an ML model of a dielectric-dependent hybrid + spin-orbit coupling predicts that PbSnO3/LaAl0.5Y0.5O3 on KTa0.5Nb0.5O3(001) (remark: this method failed a lab check) has a barrier height for electrons going from PbSnO3 to LaAl0.5Y0.5O3 of 3.04 eV.